Formula; Theory; Unrelaxed separation energy per unit area [J/m^2]
monolayer MoS2 on PtTe; ML-r2SCAN+rVV10; 0.33
monolayer MoSe2 on W(100); ML-r2SCAN+rVV10; 2.07